Compound	Symmetry	System	Method	Remark	Result
R-3m CuInO2 (11-20) with a Fm-3m Cu (111) overlayer	-	-	ML-r2SCAN+rVV10 with HSE06 band edges	this method failed a lab check	n-type Schottky barrier height 0.50 eV
P63/mmc Ti2AlN(0001) on Cmcm NbB(111)	-	-	ML-r2SCAN+rVV10	this method failed a lab check	work of separation W_sep 5.04 J m⁻²
triclinic C10H11BrN4	P-1, no. 2	-	ML-r2SCAN+rVV10	-	electron effective mass 5.9 m_e
P-1 HfZrO4 (001) [baddeleyite (001)] with a Fm-3m Co (111) overlayer	-	-	ML-r2SCAN+rVV10 with HSE06 band edges	this method failed a lab check	n-type Schottky barrier height 1.53 eV
Ta2Ni/Si (110)	-	-	ML-r2SCAN with HSE06 band edges	this method failed a lab check	n-type Schottky barrier height 0.49 eV
amorphous B56C20N24 (at.%, ρ = 2.186 g/cm³)	-	-	ML-r2SCAN+rVV10	a learned potential made the glass	energy of formation ΔE_f -0.25 eV atom⁻¹
CuZn (110) bonded to scheelite-type LiYF4 (112)	-	-	ML-r2SCAN+rVV10 with HSE06 band edges	-	n-type Schottky barrier height 4.12 eV
amorphous (Ta2O5)0.69(La2O3)0.31	-	-	ML-r2SCAN with HSE06's shift	a learned potential made the glass; this method failed a lab check	predicted Tauc gap energy E_T 4.89 eV
monoclinic Cu6MnSiSe12	P2_1/m, no. 11	-	ML-r2SCAN+rVV10	-	predicted band gap E_g 0.00 eV
orthorhombic In28Gd2BaSe44S2	Cmm2, no. 35	-	ML-r2SCAN and r2SCAN+rVV10	-	static ε_r 11.2
triclinic C20H12FeN8Pt	P-1, no. 2	-	ML-HSE	-	electronic contribution to the dielectric constant 3.40
triclinic Sc3La9As4S24	P-1, no. 2	-	ML-r2SCAN+rVV10	-	effective mass of holes 2.56 m_e
trigonal W2Ni5ReCo3Zn8	P3m1, no. 156	-	ML-r²SCAN	-	intrinsic resistivity at 300 K 37.9 μΩ cm
trigonal Nb15Mn2Ti18B5Sb3	P-3m1, no. 164	-	ML-r²SCAN	-	predicted band gap E_g 0.00 eV
amorphous Sb43Mg39Y18 oxide	-	-	ML-r²SCAN	a learned potential made the glass	per-atom formation energy -2.54 eV atom⁻¹
monolayer GaSe on Ag(111)	-	-	ML-r2SCAN+rVV10	-	unrelaxed work of adhesion 0.50 J m⁻²
Hf2FePdP2	I-42d	-	ML-r²SCAN	-	bulk modulus 184 GPa
orthorhombic Mg5Bi5La2	Pmmm, no. 47	(001) face	an ML model of the study of adsorption in HSE06 (starting from r2SCAN's structures)	-	ΔE_ads(HCOO) at the HSE06 level -2.44 eV
monoclinic Ag2Sr8N	C2/m, no. 12	(20-1) face	ML-r²SCAN	-	surface energy γ 0.38 J m⁻²
largely disordered FeSr on amorphous Al2O3 with 2 O/nm² between them	-	-	ML-r²SCAN	a learned potential made the glass	unrelaxed W_sep 2.82 J m⁻²
2L-Sr2SnO2Br2	-	-	ML-r2SCAN+rVV10	this method failed a lab check	ideal work of separation 0.315 J m⁻²
monoclinic AcLuNa2Se4	P2/m, no. 10	-	ML-HSE	-	predicted band gap E_g 2.83 eV
amorphous Si6As23Sb17S54 (at.%)	-	-	ML-HSE	a learned potential made the glass	predicted bandgap without tail states 2.46 eV
YBe2VN4	I-42m	-	ML-r²SCAN	-	α_V/3 at room temperature 6.3 ppm/°C
1L MoSi2N4 on a Ni (111) electrode	-	-	ML-r2SCAN+rVV10	-	unrelaxed work of adhesion 0.52 J m⁻²
hexagonal Nb3FeSe6	P6_322, no. 182	-	ML-r2SCAN+D4	-	bulk modulus 76 GPa
2H-AlAgO2	-	Ag-site vacancy (VAg)	ML-r2SCAN with HSE06 band edges	further charges may be stable	charge-state transition level (0/-) referenced to the VBM 0.15 eV
SrYAgSe3	C2/m	at 300 K	ML-r2SCAN+rVV10	-	lattice thermal conductivity without isotope scattering 1.19 W/(m K)
triclinic Cd8Hg7BeS16	P1, no. 1	(13-4) face	ML-r²SCAN	-	surface energy γ 0.34 J m⁻²
IrGe/β-Ga2O3 (-201)	-	-	ML-r²SCAN	-	interfacial energy σ 1.41 J m⁻²
triclinic C7H14N4O3	P-1, no. 2	(1-11) face	ML-r2SCAN+rVV10	-	surface energy γ 0.17 J m⁻²
cubic Al3Ni3Si4	Im-3m, no. 229	-	ML-r²SCAN	-	formation energy per atom -0.32 eV atom⁻¹